## calcium titanate in Pna21, No. 33, neutral O vacancy (V_O), O-rich
ML-r2SCAN meta-GGA results
formation energy E_f: 5.65 eV

## intermetallic SrAg3In3 in Pmmn, No. 59, neutral Ag vacancy (V_Ag), Ag-rich
ML-r2SCAN meta-GGA results
formation energy E_f: 0.50 eV

## potassium mercury oxide (K2HgO2) in I4/mmm, No. 139, neutral O vacancy (V_O), O-rich
ML-r2SCAN meta-GGA results
formation energy E_f: 2.38 eV

## V8O3As in C2/m, No. 12, neutral As vacancy (Vac_As), As-rich
ML-r2SCAN meta-GGA results
formation energy E_f: 2.86 eV

## Sr2HfO4 in C2/m, neutral O vacancy, O-rich
ML-r2SCAN meta-GGA results
formation energy E_f: 6.70 eV

## Ga2AsSb in R3m, neutral Ga vacancy, Ga-rich
ML-r2SCAN meta-GGA results
formation energy E_f: 2.05 eV

## AgCuHgSiS4 in I-4, neutral Cu vacancy, Cu-rich
ML-r2SCAN meta-GGA results
formation energy E_f: 0.62 eV

## Hf3Sc10Ti3Te8N8 in P3m1, No. 156, neutral Ti vacancy (V_Ti), Ti-rich
ML-r2SCAN meta-GGA results
formation energy E_f: 1.55 eV

## hafnium titanium arsenide (HfTi7As8) in Fm-3m, No. 225, neutral Ti vacancy (V_Ti), Ti-rich
ML-r2SCAN meta-GGA results
formation energy E_f: 1.51 eV

## Ba2Si2Te in Fd-3m, neutral Te vacancy, Te-rich
ML-r2SCAN+rVV10 results
formation energy E_f: 3.99 eV

## intermetallic BaCa2Y in P4/mmm, No. 123, neutral Ba vacancy (V_Ba), Ba-rich
ML-r2SCAN meta-GGA results
formation energy E_f: 1.10 eV

## Sc4CAs in C2/c, No. 15, neutral C vacancy (V_C), C-rich
ML-r2SCAN meta-GGA results
formation energy E_f: 2.18 eV

## manganese molybdenum oxide (MnMo2O7) in P4/ncc, No. 130, neutral Mn vacancy (V_Mn), Mn-rich
ML-r2SCAN+U results
formation energy E_f: 5.60 eV

## intermetallic YPd8Ag2 in C2/m, No. 12, neutral Ag vacancy (V_Ag), Ag-rich
ML-GGA-PBEsol results
formation energy E_f: 1.33 eV

## hafnium aluminum oxide (Hf5Al3O) in Fmm2, No. 42, neutral Al vacancy (V_Al), Al-rich
ML-r2SCAN meta-GGA results
formation energy E_f: 2.80 eV

## indium germanide (In5Ge3) in P3m1, No. 156, neutral In vacancy (V_In), In-rich
ML-r2SCAN meta-GGA results
formation energy E_f: 0.20 eV

## InCr2O6 in P321, neutral O vacancy, O-rich
ML-r2SCAN meta-GGA results
formation energy E_f: 2.12 eV

## AgSb(PO4)2 in R-3, No. 148, neutral P vacancy (V_P), P-rich
ML-r2SCAN meta-GGA results
formation energy E_f: 11.57 eV

## Ag2HgSnTe2S2 in C2, No. 5, neutral Ag vacancy (V_Ag), Ag-rich
ML-r2SCAN+rVV10 results
formation energy E_f: 0.48 eV

## Ta2CoSi2 in C2/m, neutral Si vacancy, Si-rich
ML-r2SCAN meta-GGA results
formation energy E_f: 3.16 eV

## scandium oxide (Sc5O7) in Pc, No. 7, neutral Sc vacancy (V_Sc), Sc-rich
ML-r2SCAN meta-GGA results
formation energy E_f: 2.23 eV

## KGeN in P63mc, No. 186, neutral N vacancy (V_N), N-rich
ML-r2SCAN meta-GGA results
formation energy E_f: 2.72 eV

## vanadium osmium beryllium boride (VOs3BeB7) in P63mc, No. 186, neutral Be vacancy (Vac_Be), Be-rich
ML-r2SCAN meta-GGA results
formation energy E_f: 0.38 eV

## niobium rhodium phosphide (Nb4RhP) in P4/mcc, No. 124, neutral Nb vacancy (V_Nb), Nb-rich
ML-r2SCAN meta-GGA results
formation energy E_f: 2.46 eV